Output of a DFT surrogate for possibly hypothetical materials (not simulated directly):

crystal  space group  system  functional  remark  result
SrYF5  C2/c  -  ML-GW (G0W0@r2SCAN)  -  predicted band gap 11.3 eV
MgI2  P42/nmc  -  ML-DFT-r2SCAN  -  electronic permittivity by r2SCAN 3.6
Rb2HfB3CN2  P1  -  ML-r2SCAN+rVV10  -  bulk modulus 55 GPa
Ni(C) alloy at 850 K  -  -  ML-DFT-r2SCAN  -  free energy of segregation to grain boundaries -0.8 eV
Zr8GaC4  C2/m  (130) surface  ML-r2SCAN+rVV10  -  work function 3.6 eV
YAu–ZnS(001) interface  -  -  ML-r2SCAN with HSE06 band edges  this method failed a lab check  electron barrier 0.7 eV
Ni2GaO2(BO3)  Aem2  -  ML-r2SCAN+U  -  energy of formation -1.9 eV/atom
amorphous silicon yttrium oxynitride (Y/(Si+Y) = 0.43, N/(N+O) = 0.37)  -  -  ML-DFT-r2SCAN  a learned potential made the glass  formation energy -2.6 eV/atom
a-Te0.69Y0.17Se0.14  -  -  ML-r2SCAN+rVV10  a learned potential made the glass  Young's modulus 24 GPa
Rb2SrCr3F12  C2/m  -  ML-r2SCAN+U  -  energy of formation -3.2 eV/atom
In5As3Se3  Cm  temperature: 300  ML-r2SCAN+rVV10  -  mean lattice thermal conductivity with one isotope of each element at 300 K by the Boltzmann equation in r2SCAN 5 W/(m K)
Cu2In2SeS3  C2  Mg_{In}  ML-DFT-HSE06  further charges may be stable  transition level above valence band (0/-1) 0.0 eV